Note: every value here is a machine-learned estimate of the named method's result; none was calculated or measured. Some random noise has been added.

Modelling BaSi6 on silicon(001) with an extra C atom between lattice sites at the interface (remark: an idealized interface) with surrogate r²SCAN, one finds that the segregation energy is -2.5 eV.
This section concerns the Cu interstitial at the barium monosilicide (relaxed from COD 2311051)/silicon(001) interface (remark: an idealized interface), whose energy of segregation (dopant at the optimal interface site minus dopant in the semiconductor) in surrogate r²SCAN is -1.26 eV.
For reference, the surrogate HSE binding energy Eb (neutral defects, > 0 is attractive) for the Na(i)–Sb(O) complex in anatase (titanium dioxide) is 1.1 eV.
Applied to the P–Sc complex (P_{Si}–Sc_{Si}) in zincblende SiGe (F-43m, an ordered alloy), surrogate HSE gives the binding energy for neutral pair from neutral constituents (isolated defects minus complex) as 1.43 eV.
Here the E_bind (neutral pair from neutral constituents, positive means attraction) for the Li–H complex (Li_W–H_i) in 2H-tungsten diselenide (P6_3/mmc) is given by surrogate HSE as about 1.5 eV.
Going by surrogate HSE, the binding energy (positive if they attract) (between neutral defects) for the C–Sb complex (C_i–Sb_O) in θ-Al2O3 (C2/m) should be about 1.7 eV.
The surrogate r2SCAN+rVV10 relaxed adhesion energy (work per area to split the interface, minimized over which surface keeps the impurity) for silver(111) on germanium dioxide (101) (rutile type) with O impurities at 2.2e14 cm⁻² between them (remark: this method failed a lab check: a work of adhesion's change between two substrates) is about 1.6 J m⁻².
Method: surrogate HSE; property: binding energy for neutral defects (positive = bound); structure: interstitial Al next to interstitial Mn in zinc-blende GaAs (F-43m); value: about 1.20 eV.
The table lists the surrogate HSE pairing energy (neutral defects, positive if bound) for a vacancy of Al next to P on La's site in rhombohedral LaAlO3 (R-3c) as 5.30 eV.
Surrogate r2SCAN+rVV10 puts the relaxed work of separation for the iridium(001)/lithium niobate-type lithium tantalate (10-10) interface after the addition of 5.0e14 B atoms per square centimetre (remark: this method failed a lab check: a work of adhesion's change between two substrates) at about 1.5 J m⁻².
In this work, the binding energy (positive if they attract) (between neutral defects) for a substitutional ruthenium impurity next to a substitutional bismuth impurity in diamond-cubic germanium (Fd-3m) at the surrogate HSE level is about 1.1 eV.
